All results below come from a machine-learned surrogate that estimates what the named method would give; none is a calculation or measurement. Some random noise has been added.

The binding energy (energy released when two neutral defects form a neutral pair) that estimated HSE06 assigns to the Cr interstitial and a single Cu interstitial in adjacent positions in the litharge-type SnO lattice is -0.86 eV.
For the nearest-neighbour configuration of the As-on-P substitution and an extra Ni atom between lattice sites in zinc-blende InP, we find the estimated HSE06 binding energy (drop in energy from two distant neutral defects to one neutral pair) to be 0.2 eV.
The estimated HSE06 value of the pair binding strength (energy by which the neutral pair lies below its separate neutral constituents) for an adsorbed Ta atom and Zn occupying one Te site side by side in monolayer MoTe2 is 0.7 eV.
For θ-Al2O3 containing Si occupying one O site and one vanadium atom in an interstitial position as nearest neighbours, we find the estimated HSE06 pair stabilization energy (energy saved by combining two neutral defects into a neutral complex) to be 4.2 eV.
The estimated HSE06 result for the complex binding energy (sum of the two neutral formation energies minus that of the neutral pair) of a defect pair in litharge-type SnO with one Fe atom in an interstitial position next to an extra Sc atom between lattice sites is about 0.49 eV.
For reference, the estimated HSE06 pair binding energy (energy of the isolated neutral defects minus that of the neutral pair) for the nearest-neighbour configuration of Ag occupying one La site and the Sr_Al substitutional defect in rhombohedral LaAlO3 is 0.2 eV.
Next is an interstitial N atom and a single Ru interstitial in adjacent positions in the GaP lattice, where estimated HSE06 puts the binding energy (energy released when two neutral defects form a neutral pair) at 2.4 eV.
